Surrogate-model predictions

Within ML-predicted HSE06, the 1NN complex of one Zr atom in place of a host Ga atom with Nb occupying one Ga site in wurtzite GaN is found to have a binding energy (positive if they attract) (Fermi level at the conduction band's bottom) of 0.35 eV.
Within ML-HSE06, O occupying one N site immediately neighbouring Ga substituting for Si in sinoite (Si2N2O) (remark: shallow levels aren't counted) is found to have a ε(0/-2) referenced to the valence band edge of 5.4 eV.
Within surrogate HSE06, a Mg_Al substitution paired with a manganese interstitial in wurtzite AlN (P63mc) (remark: shallow levels aren't counted) is found to have a location of ε(+2/+1) above the valence band edge of 1.34 eV.
Substitutional titanium on the boron sublattice beside tantalum substituting for boron in h-BN (P63/mmc) was studied in surrogate HSE06, where its binding energy (positive if they attract) (Fermi level at the conduction band's bottom) equals 0.82 eV.
Within estimated HSE06, Lu on Hf's site next to N on O's site in Hf0.5Zr0.5O2 in hafnia's polar orthorhombic form, with Hf and Zr in alternate (001) planes (remark: shallow levels aren't counted) is found to have a (+2/+1) level measured from the valence band maximum of 1.86 eV.
Within estimated HSE06, a K atom occupying a Ge site beside substitutional F on the O sublattice in rutile GeO2 is found to have a pair binding energy at total charge -1 of 1.92 eV.
Ga on the Se sublattice paired with the F_Se substitutional defect at nearest-neighbour distance in zinc-blende ZnSe was studied in ML-HSE06, where its reaction energy gain for F_Se(+1) + Ga_Se(0) → F_Se–Ga_Se(+1) equals 0.5 eV.
Interstitial Nb diffusion in ZrSiO4 (I41/amd) (zircon-type, charge +3) was studied in ML-r2SCAN, where its hopping barrier for long-range diffusion equals 0.55 eV.
Fe(i)^+1 in bixbyite In2O3 was studied in ML-r2SCAN, where its long-range migration barrier equals 0.67 eV.
Antimony replacing a gallium atom next to a potassium atom at an interstitial site in zinc-blende GaSb (F-43m) was studied in estimated HSE06, where its neutral-state association energy equals 0.28 eV.
A complex of molybdenum at a beryllium site and a nitrogen interstitial in alpha-BeO was studied in ML-estimated HSE06, where its Fermi-level-dependent binding energy at the conduction band's bottom equals -0.45 eV.
Within ML-predicted r2SCAN, Br_i with charge -1 in silicon is found to have a long-range migration barrier of 1.14 eV.
Within ML-HSE06, a Li_Al substitution beside calcium replacing an aluminum atom in alpha-Al2O3 (remark: shallow levels aren't counted) is found to have a +2/+1 level, VBM-referenced of 0.4 eV.
The Cl_C-N_i complex in 4H-SiC was studied in ML-estimated HSE06, where its binding energy for E_F pinned at the valence band's top equals -0.91 eV.
Substitutional I on the O sublattice next to In replacing a Zn atom in B4 ZnO was studied in ML-HSE06, where its equilibrium binding energy at mid-gap equals -0.66 eV.
Ru on interstitial sites in charge state +1 in InP (zinc-blende) was studied in ML-estimated r2SCAN, where its migration barrier equals 0.84 eV.
Within ML-estimated HSE06, mobile interstitial Ta with charge +3 in ZrO2 (P42/nmc) (tetragonal) is found to have a kinetic barrier to long-range diffusion of 1.94 eV.
Within ML-predicted HSE06, one Sb atom in place of a host Y atom directly beside substitutional W on the Y site in bixbyite Y2O3 is found to have a charge-conserving binding energy for Sb_Y(+2) + W_Y(+1) → Sb_Y–W_Y(+3) of -0.01 eV.
The first-neighbour pair formed by La substituting for Ga and the S_As substitutional defect in In0.5Ga0.5As, with In and Ga in alternate (001) planes (the real alloy is mostly random) was studied in estimated HSE06, where its binding energy (positive if they attract) (between neutral defects) equals 0.32 eV.
Within estimated HSE06, Be replacing a Hf atom paired with Sr at a Hf site in monoclinic HfO2 (remark: shallow levels aren't counted) is found to have a 0/-1 level relative to the VBM of 1.32 eV.
The Al_Si-O_i pair in quartz (SiO2) (P3221) was studied in surrogate HSE06 (remark: shallow levels aren't counted), where its ε(+1/0) referenced to the valence band edge equals 1.15 eV.
Within surrogate HSE06, Ca substituting for Sn as a nearest neighbour of one Zn atom in place of a host Sn atom in rutile SnO2 (P42/mnm) (remark: shallow levels aren't counted) is found to have a position of the +1/0 level above the VBM of 0.35 eV.
A single Sc atom replacing In adjacent to a single Ga atom replacing O in InGaZnO4 (P2/m) (an ordered alloy) was studied in ML-HSE06, where its binding energy (positive if they attract) (between neutral defects) equals 0.25 eV.
Within surrogate HSE06, P substituting for Se beside Be in place of one W atom in bulk 2H-WSe2 is found to have an energy lowering upon pairing, Be_W(-1) + P_Se(-1) → Be_W–P_Se(-2) of -0.1 eV.